crystal; space group; system; functional; result
trigonal TaNb2Re3; No. 164; (0001) surface plane; ML-r2SCAN meta-GGA; E_surf 3.54 J/m^2
tetragonal La10Au3P8O10; No. 87; -; ML-r2SCAN meta-GGA; predicted band gap Eg 0.00 eV